# Properties predicted by machine learning for real and hypothetical materials

With an ML model of a dielectric-dependent hybrid with spin–orbit coupling, we obtain for a CaSnO3/LaSc0.75Al0.25O3 heterostructure on a (001) SrTiO3 substrate (remark: this method failed a lab check) a valence-band offset (CaSnO3 minus LaAl0.25Sc0.75O3) of -0.90 eV.

Calculations on NaTaO3/BaTiO3 on PrScO3(001) with an ML model of a dielectric-dependent hybrid with spin–orbit coupling (remark: this method failed a lab check) yield a valence-band offset (NaTaO3 minus BaTiO3) of -0.33 eV.

Calculations on a KNb0.75Ta0.25O3/AgTaO3 heterostructure on a (001) SrTiO3 substrate with an ML model of a dielectric-dependent hybrid with spin–orbit coupling (remark: this method failed a lab check) yield a valence-band offset (KTa0.25Nb0.75O3 minus AgTaO3) of -0.64 eV.

With an ML model of a dielectric-dependent hybrid with spin–orbit coupling, we obtain for a β-Sc2O3/β-Al1.5In0.25Ga0.25O3 heterostructure on a (001) β-In0.25Ga1.75O3 substrate (remark: this method failed a lab check) a valence-band offset (β-Sc2O3 minus β-Al1.5In0.25Ga0.25O3) of 0.32 eV.

With an ML model of a dielectric-dependent hybrid with spin–orbit coupling, we obtain for a NaTaO3/NaSbO3 heterostructure on a (001) Sr0.5Pb0.5TiO3 substrate (remark: this method failed a lab check) a valence-band offset (NaTaO3 minus NaSbO3) of 0.39 eV.

Calculations on a β-Ga0.5Al1.5O3/β-Al0.5In0.25Ga1.25O3 heterostructure on a (001) β-Ga2O3 substrate with an ML model of a dielectric-dependent hybrid with spin–orbit coupling (remark: this method failed a lab check) yield a valence-band offset (β-Al1.5Ga0.5O3 minus β-Al0.5In0.25Ga1.25O3) of -0.33 eV.

Calculations on a Na0.5Ag0.5TaS3/KNb0.25Ta0.75O3 heterostructure on a (001) BaHf0.25Ti0.75O3 substrate with an ML model of a dielectric-dependent hybrid with spin–orbit coupling (remark: this method failed a lab check) yield a valence-band offset (Ag0.5Na0.5TaS3 minus KTa0.75Nb0.25O3) of 0.18 eV.

Calculations on β-AlGaO3/β-Ga2O3 on β-Al0.25In0.5Ga1.25O3(010) with an ML model of a dielectric-dependent hybrid with spin–orbit coupling (remark: this method failed a lab check) yield a valence-band offset (β-AlGaO3 minus β-Ga2O3) of -0.02 eV.

Calculations on BaTiO3/YSc0.5In0.5O3 on KNbO3(001) with an ML model of a dielectric-dependent hybrid with spin–orbit coupling (remark: this method failed a lab check) yield a valence-band offset (BaTiO3 minus YSc0.5In0.5O3) of 0.39 eV.

With an ML model of a dielectric-dependent hybrid with spin–orbit coupling, we obtain for a β-Ga2O3/β-In0.5Al1.5O3 heterostructure on a (−201) β-AlGaO3 substrate (remark: this method failed a lab check) a valence-band offset (β-Ga2O3 minus β-Al1.5In0.5O3) of -0.01 eV.

With an ML model of a dielectric-dependent hybrid with spin–orbit coupling, we obtain for LaGaO3/PbHf0.75Ti0.25O3 on NaTa0.5Nb0.5O3(001) (remark: this method failed a lab check) a valence-band offset (LaGaO3 minus PbHf0.75Ti0.25O3) of -1.11 eV.

With an ML model of a dielectric-dependent hybrid with spin–orbit coupling, we obtain for a LaY0.25Sc0.75O3/Y0.5La0.5ScO3 heterostructure on a (001) SrTiO3 substrate (remark: this method failed a lab check) a valence-band offset (LaSc0.75Y0.25O3 minus La0.5Y0.5ScO3) of 0.01 eV.

With an ML model of a dielectric-dependent hybrid with spin–orbit coupling, we obtain for BaTiO3/SrHfO3 on Ba0.5Pb0.5TiO3(001) (remark: this method failed a lab check) a valence-band offset (BaTiO3 minus SrHfO3) of 0.83 eV.

Calculations on a β-In0.5Al0.5GaO3/β-Al0.5In0.25Ga1.25O3 heterostructure on a (001) β-Al0.25Ga1.75O3 substrate with an ML model of a dielectric-dependent hybrid with spin–orbit coupling (remark: this method failed a lab check) yield a valence-band offset (β-Al0.5In0.5GaO3 minus β-Al0.5In0.25Ga1.25O3) of 0.17 eV.

Calculations on Ba0.5Pb0.5TiO3/SrHfO3 on SrTiO3(001) with an ML model of a dielectric-dependent hybrid with spin–orbit coupling (remark: this method failed a lab check) yield a valence-band offset (Ba0.5Pb0.5TiO3 minus SrHfO3) of 1.42 eV.

Calculations on a BaGe0.75Zr0.25O3/PbTi0.75Hf0.25O3 heterostructure on a (001) Ba0.5Ca0.5Zr0.5Hf0.5O3 substrate with an ML model of a dielectric-dependent hybrid with spin–orbit coupling (remark: this method failed a lab check) yield a valence-band offset (BaZr0.25Ge0.75O3 minus PbHf0.25Ti0.75O3) of -0.85 eV.

Calculations on a β-Ga0.75Al1.25O3/β-Ga1.5Al0.5O3 heterostructure on a (010) β-Al0.75Ga1.25O3 substrate with an ML model of a dielectric-dependent hybrid with spin–orbit coupling (remark: this method failed a lab check) yield a valence-band offset (β-Al1.25Ga0.75O3 minus β-Al0.5Ga1.5O3) of -0.14 eV.

Calculations on a LaScO3/SrHfO3 heterostructure on a (001) SrTiO3 substrate with an ML model of a dielectric-dependent hybrid with spin–orbit coupling (remark: this method failed a lab check) yield a valence-band offset (LaScO3 minus SrHfO3) of 0.56 eV.

Calculations on a KNbO3/PbTiO3 heterostructure on a (001) LSAT substrate with an ML model of a dielectric-dependent hybrid with spin–orbit coupling (remark: this method failed a lab check) yield a valence-band offset (KNbO3 minus PbTiO3) of -1.25 eV.

With an ML model of a dielectric-dependent hybrid with spin–orbit coupling, we obtain for a β-Ga0.75Al1.25O3/β-Al0.5In0.25Ga1.25O3 heterostructure on a (−201) β-AlGaO3 substrate (remark: this method failed a lab check) a valence-band offset (β-Al1.25Ga0.75O3 minus β-Al0.5In0.25Ga1.25O3) of -0.52 eV.

Calculations on a β-AlGa0.75In0.25O3/β-AlGaO3 heterostructure on a (−201) β-Ga2O3 substrate with an ML model of a dielectric-dependent hybrid with spin–orbit coupling (remark: this method failed a lab check) yield a valence-band offset (β-AlIn0.25Ga0.75O3 minus β-AlGaO3) of 0.14 eV.

With an ML model of a dielectric-dependent hybrid with spin–orbit coupling, we obtain for a LaYO3/PbSnO3 heterostructure on a (001) SrTiO3 substrate (remark: this method failed a lab check) a valence-band offset (LaYO3 minus PbSnO3) of -0.47 eV.

Calculations on Ba0.5Sr0.5Zr0.25Ge0.75O3/NaTaO3 on LaGaO3(001) with an ML model of a dielectric-dependent hybrid with spin–orbit coupling (remark: this method failed a lab check) yield a valence-band offset (Ba0.5Sr0.5Zr0.25Ge0.75O3 minus NaTaO3) of 0.39 eV.

With an ML model of a dielectric-dependent hybrid with spin–orbit coupling, we obtain for β-Al0.5Ga1.5O3/β-Al1.25Ga0.75O3 on β-Al0.5In0.5GaO3(001) (remark: this method failed a lab check) a valence-band offset (β-Al0.5Ga1.5O3 minus β-Al1.25Ga0.75O3) of 0.23 eV.

Calculations on a SrTi0.5Zr0.5O3/PbSnO3 heterostructure on a (001) K0.5Na0.5NbO3 substrate with an ML model of a dielectric-dependent hybrid with spin–orbit coupling (remark: this method failed a lab check) yield a valence-band offset (SrZr0.5Ti0.5O3 minus PbSnO3) of -0.73 eV.

Calculations on a CaGe0.5Zr0.5O3/KNbO3 heterostructure on a (001) PbZrO3 substrate with an ML model of a dielectric-dependent hybrid with spin–orbit coupling (remark: this method failed a lab check) yield a valence-band offset (CaZr0.5Ge0.5O3 minus KNbO3) of -0.63 eV.

With an ML model of a dielectric-dependent hybrid with spin–orbit coupling, we obtain for a β-Ga0.75Al1.25O3/β-Ga1.25Al0.75O3 heterostructure on a (001) β-Al0.5Ga1.5O3 substrate (remark: this method failed a lab check) a valence-band offset (β-Al1.25Ga0.75O3 minus β-Al0.75Ga1.25O3) of -0.13 eV.

Calculations on Ba0.5Sr0.5TiO3/KTaO3 on NaTaO3(001) with an ML model of a dielectric-dependent hybrid with spin–orbit coupling (remark: this method failed a lab check) yield a valence-band offset (Ba0.5Sr0.5TiO3 minus KTaO3) of 0.58 eV.

With an ML model of a dielectric-dependent hybrid with spin–orbit coupling, we obtain for a β-Al1.25In0.5Ga0.25O3/β-Al0.25In0.25Ga1.5O3 heterostructure on a (010) β-Ga2O3 substrate (remark: this method failed a lab check) a valence-band offset (β-Al1.25In0.5Ga0.25O3 minus β-Al0.25In0.25Ga1.5O3) of -0.16 eV.

Calculations on an AgTaO3/KNbO3 heterostructure on a (001) NaNbO3 substrate with an ML model of a dielectric-dependent hybrid with spin–orbit coupling (remark: this method failed a lab check) yield a valence-band offset (AgTaO3 minus KNbO3) of 0.71 eV.

With an ML model of a dielectric-dependent hybrid with spin–orbit coupling, we obtain for Y0.5Bi0.5GaO3/Ba0.5Sr0.5TiO3 on SrTiO3(001) (remark: this method failed a lab check) a valence-band offset (Y0.5Bi0.5GaO3 minus Ba0.5Sr0.5TiO3) of 0.63 eV.

Calculations on a SrTi0.5Hf0.5O3/KSb0.5Ta0.5O3 heterostructure on a (001) SrTiO3 substrate with an ML model of a dielectric-dependent hybrid with spin–orbit coupling (remark: this method failed a lab check) yield a valence-band offset (SrHf0.5Ti0.5O3 minus KTa0.5Sb0.5O3) of 0.51 eV.